# Surrogate-model predictions for possibly hypothetical materials (not calculations)

[ML-r2SCAN+U] Cu₂CoZn₃O₇ (Cm): predicted bandgap energy = 0.11 eV
[ML-DFT (PBEsol)] Ba3Bi4O12 (I4/mmm): predicted bandgap energy = 0.00 eV
[ML-r2SCAN+rVV10] Ba2InBi7MoO18 (P-1): predicted bandgap energy = 1.44 eV
[ML-r2SCAN+rVV10] Bi₁₆Sn₇Al₃₁TcAsTe₈ (Cm): predicted bandgap energy = 0.44 eV
[ML-r2SCAN meta-GGA] Na8Mg4Hg3CdP8 (P-4): predicted bandgap energy = 1.12 eV
[ML-r2SCAN meta-GGA] NiLi₅ (P-62m): predicted bandgap energy = 0.00 eV
[ML-r2SCAN meta-GGA] CoVTa (Amm2): predicted bandgap energy = 0.00 eV
[ML-r2SCAN meta-GGA] KBa4SbSe6S4 (Cmmm): predicted bandgap energy = 1.27 eV
[ML-r2SCAN meta-GGA] RhLaAsO (P4/nmm): predicted bandgap energy = 0.00 eV
[ML-r2SCAN+rVV10] Pd₃Cu₃La₆Sr₈Ba₁₆ (F222): predicted bandgap energy = 0.00 eV
[ML-r2SCAN meta-GGA] Fe₃MnB₈ (Pm): predicted bandgap energy = 0.00 eV
[ML-r2SCAN meta-GGA] La3SnPt8 (P4mm): predicted bandgap energy = 0.00 eV
[ML-r2SCAN+rVV10] Np₂KRb₃Se₆ (P4/mmm): predicted bandgap energy = 0.83 eV
[ML-r2SCAN+U] PdGaAsS6 (C2/c): predicted bandgap energy = 0.65 eV
[ML-r2SCAN meta-GGA] Al₂SmNdTe₂O₁₂ (P2₁2₁2₁) (remark: 4f levels left out): predicted bandgap energy = 3.82 eV
[ML-r2SCAN meta-GGA] GeBr₂F₁₀ (P2₁/c): predicted bandgap energy = 3.67 eV
[ML-rev-vdW-DF2] Sc6HfS8 (Fm-3m): predicted bandgap energy = 0.00 eV
[ML-r2SCAN meta-GGA] Y2MnO2Se2 (P-4m2): predicted bandgap energy = 2.25 eV
[ML-r2SCAN+U] FrUP₂O₈ (P-3m1): predicted bandgap energy = 2.66 eV
[ML-r2SCAN meta-GGA] CeY₆N₄ (Cmcm): predicted bandgap energy = 0.00 eV
[ML-r2SCAN meta-GGA] Mn₅TiGe₄ (P4/mmm): predicted bandgap energy = 0.00 eV
[ML-r2SCAN meta-GGA] HfNiPb2 (Pnma): predicted bandgap energy = 0.00 eV
[ML-r2SCAN meta-GGA] Ga₃Ba₃N₅ (Pmm2): predicted bandgap energy = 1.25 eV
[ML-r2SCAN meta-GGA] ScCuTi₆ (C2/m): predicted bandgap energy = 0.00 eV
[ML-DFT-LDA] RhPd₉HgCu₃ (I4/mmm): predicted bandgap energy = 0.00 eV
[ML-r2SCAN meta-GGA] Mg10Ta4AlInPt4 (P63/mmc): predicted bandgap energy = 0.00 eV
[ML-r2SCAN meta-GGA] MgAuZn (P-62m): predicted bandgap energy = 0.00 eV
[ML-r2SCAN meta-GGA] Zr₂Sc₃N₄ (P-3m1): predicted bandgap energy = 0.00 eV
[ML-r2SCAN+rVV10] Mg₃La₂P₄ (P-3m1): predicted bandgap energy = 0.98 eV
[ML-r2SCAN+rVV10] Bi₃Nd₅Ce₄As₃ (C2/m) (remark: 4f levels left out): predicted bandgap energy = 0.00 eV
[ML-r2SCAN meta-GGA] Sr₂MgSiNi₃B₇ (Cmmm): predicted bandgap energy = 0.00 eV
[ML-r2SCAN+rVV10] CuGeSbTe (P3m1): predicted bandgap energy = 0.00 eV